In place of calculations or measurements, all entries below give a machine-learned model's estimate of what the named method would yield. Some random noise has been added.

The ML-predicted HSE06 data give the defect-pair binding energy (all species neutral, positive for attraction) for θ-Al2O3 with a single vanadium atom replacing Al sitting right next to the O monovacancy as 1.5 eV.
ML-predicted HSE06 predicts the defect-defect binding energy for the Ru interstitial and one Pt atom in place of a host Ca atom side by side in CaF2 (remark: all defects neutral) to be about 3.47 eV.
Going by ML-predicted HSE06, the neutral-pair binding energy (positive when the pair is more stable than its separate neutral parts) for Hf occupying one W site next to an empty W lattice site in monolayer WSe2 should be about 0.6 eV.
In ML-predicted HSE06, the neutral binding energy (referenced to the two isolated neutral defects, positive if pairing is favoured) associated with As at a site normally held by Si paired with a single O atom replacing C at nearest-neighbour distance in 4H-SiC is 1.69 eV.
The ML-predicted HSE06 result for the defect-pair binding energy (all species neutral, positive for attraction) of As occupying one La site directly beside one Sc atom in an interstitial position in hexagonal La2O3 is 3.0 eV.
